{"compound": "KBa₉Pt₂Rh₃", "space_group": "P6/mmm", "method": "ML-r2SCAN", "minimum plasma frequency [eV]": 1.7}
{"compound": "Ta6Fe5Ni", "space_group": "Immm", "method": "ML-r2SCAN", "minimum plasma frequency [eV]": 3.9}